Rough figures, taken from calculations and perturbed at random

{"formula": "HfZrO4", "sg": "Pc", "case": "nearest-neighbor pair of substitutional La on the Hf sublattice and La replacing a Hf atom, an ordered alloy", "xc": "approximate HSE06", "remark": "the host may rearrange around La_Hf–La_Hf(0); La_Hf–La_Hf(-2) can rearrange into a lower defect; La_Hf–La_Hf can rearrange into a lower defect", "0/-2 thermodynamic level below the CBM [eV]": 4.34}
{"formula": "wurtzite GaN", "case": "C-on-Ga substitution paired with the F-on-N substitution at nearest-neighbour distance", "xc": "approximate HSE06", "fixed-charge binding energy (q = +3) [eV]": 0.93}
{"formula": "α-Al2O3", "case": "first-neighbour pair formed by La occupying one Al site and the C-on-Al substitution", "xc": "approximate HSE06", "(-1/-2) level measured from the valence band maximum [eV]": 5.96}
{"formula": "monoclinic HfO2", "case": "S_O substitution paired with sulfur at an oxygen site", "xc": "approximate HSE06", "remark": "a level of S_O–S_O may be missing", "pair binding energy at total charge 0 [eV]": 0.63}
{"formula": "4H-SiC", "case": "nearest-neighbor pair of a V_Si vacancy and a B atom occupying a Si site", "xc": "approximate HSE06", "remark": "B_Si–v_Si can rearrange into a lower defect; v_Si can rearrange into a lower defect", "energy lowering upon pairing, B_Si(-1) + v_Si(-1) → B_Si–v_Si(-2) [eV]": -0.27}
{"formula": "silicon", "case": "single Sb atom replacing Si adjacent to the Te-on-Si substitution", "xc": "approximate HSE06", "Fermi-level-dependent binding energy at the conduction band's bottom [eV]": 0.64}
{"formula": "ZrO2", "sg": "P21/c", "case": "Sn migration by the vacancy mechanism, monoclinic, on Zr's site, paired with a vacancy of Zr, charge -4", "xc": "approximate r2SCAN", "migration enthalpy (along [0 0 1]) [eV]": 2.53}
{"formula": "hexagonal La2O3", "case": "interstitial W in charge state +2", "xc": "approximate r2SCAN", "long-range migration barrier (within the (0 0 1) plane) [eV]": 2.32}